Machine-learning estimates, not calculations

| formula | functional | remark | result |
|---|---|---|---|
| tetragonal BaTiO3(100)/AgLaOS(102) interface | ML-estimated r2SCAN+rVV10 | - | work of separation (WoS) 1.6 J m⁻² |
| Li(111)/Ti3SiC2(0001) interface | ML-estimated r2SCAN+rVV10 | - | work of separation (WoS) 2.5 J m⁻² |
| Pt(111)/brookite-type TiO2(110) | ML-estimated r2SCAN+rVV10 | this method failed a lab check: a work of adhesion's change between two substrates | interfacial cleavage energy 0.9 J m⁻² |
| LaSn3(100)/HfN(100) interface | ML-estimated r2SCAN+rVV10 | - | work of separation (WoS) 1.7 J m⁻² |
| CdO(100)/CaO(100) interface | ML-estimated r2SCAN+rVV10 | - | work of separation (WoS) 2 J m⁻² |
| Fm-3m TaN(100) on P6/mmm TaB2(0001) | ML-estimated r2SCAN+rVV10 | - | work of separation (WoS) 3.9 J m⁻² |
| Pb(110)/Ba2ZnSb2(010) interface | ML-estimated r2SCAN+rVV10 | this method failed a lab check: work of separation | work of separation (WoS) 0.7 J m⁻² |
| CoAl(110)/Nb3B4(001) interface | ML-estimated r2SCAN+rVV10 | - | work of separation (WoS) 4.2 J m⁻² |
| ε-GaSe(0001)/Ag3AsS4(010) interface | ML-estimated r2SCAN+rVV10 | - | work of separation (WoS) 0.3 J m⁻² |
| Zr(0001) on C(110) (diamond structure) | ML-estimated r2SCAN+rVV10 | this method failed its lab check | interfacial cleavage energy 5.7 J m⁻² |
| InBi(102)/RuGa2(111) interface | ML-estimated r2SCAN+rVV10 | this method failed a lab check: work of separation | work of separation (WoS) 1.3 J m⁻² |
| V3Ge(110)/YB2(11-20) interface | ML-estimated r2SCAN+rVV10 | - | work of separation (WoS) 4.1 J m⁻² |
| Pt2Ge3(100)/PdTe2(0001) interface | ML-estimated r2SCAN+rVV10 | - | work of separation (WoS) 1.6 J m⁻² |
| TaN(11-20) (P-6m2)/CuInS2(103) interface | ML-estimated r2SCAN+rVV10 | this method failed a lab check: work of separation | work of separation (WoS) 2.7 J m⁻² |
| Hf(0001) on Ta3N5(110) (pseudobrookite structure) | ML-estimated r2SCAN+rVV10 | this method failed its lab check | interfacial cleavage energy 3.2 J m⁻² |
| Mo3Ge(100)/SiO2(100) (I-42d) interface | ML-estimated r2SCAN+rVV10 | this method failed a lab check: work of separation | work of separation (WoS) 2.3 J m⁻² |